# ML estimates for real and hypothetical materials

HfZr3N4(131) slab (No. 65) by an ML model of the study of adsorption in HSE06+D4 (starting from r2SCAN's structures) -> adsorption energy of H by HSE06+D4 -0.55 eV
Y6Zn2S(112) slab (No. 14) by ML-r2SCAN -> adsorption energy of OH by r2SCAN -3.00 eV
Cu3Si3B2(001) slab (No. 2) by ML-RPBE -> adsorption energy of H by RPBE -0.24 eV
Pb4GeBi5 (R-3m), (01-12) surface by ML-RPBE -> adsorption energy of O by RPBE 0.72 eV
CaZn3Al2(11-20) slab (No. 191) by an ML model of the study of adsorption in HSE06+D4 (starting from r2SCAN's structures) -> adsorption energy of H by HSE06+D4 -0.33 eV
Ni2Pd4Pt9(010) slab (No. 65) by an ML model of the study of adsorption in HSE06+D4 (starting from r2SCAN's structures) -> adsorption energy of O by HSE06+D4 1.52 eV
Sr2Co7(20-1) slab (No. 12) by an ML model of the study of adsorption in HSE06+D4 (starting from r2SCAN+rVV10's structures) -> adsorption energy of S by HSE06+D4 -2.96 eV
PrSc2Si4(017) slab (No. 71) by an ML model of the study of adsorption in HSE06 (starting from r2SCAN's structures) -> adsorption energy of O by HSE06 -1.72 eV
Ca3NiO4(0001) slab (No. 148) by ML-RPBE -> adsorption energy of N by RPBE 1.92 eV
eta-Ti3Cu3O(331) slab by ML-RPBE -> adsorption energy of H by RPBE -0.90 eV
IrO2 (iridium oxide) (No. 205), (111) surface plane by ML-RPBE -> adsorption energy of H by RPBE -0.82 eV
M'-holmium tantalate(110) slab by an ML model of the study of adsorption in HSE06 (starting from r2SCAN's structures) -> adsorption energy of OH by HSE06 2.06 eV
Nb7Be6Cu6Hg2Sn7(011) slab (No. 38) by ML-r2SCAN -> adsorption energy of H2O by r2SCAN -0.94 eV
ScSn(010) slab (No. 63) by an ML model of the study of adsorption in HSE06+D4 (starting from r2SCAN's structures) -> adsorption energy of O by HSE06+D4 -1.28 eV
Y2SbS(101) slab (No. 141) by an ML model of the study of adsorption in HSE06+D4 (starting from r2SCAN's structures) -> adsorption energy of CO by HSE06+D4 -1.21 eV
Sr6Rh2Sn (Immm), (011) surface by ML-RPBE -> adsorption energy of O by RPBE -1.80 eV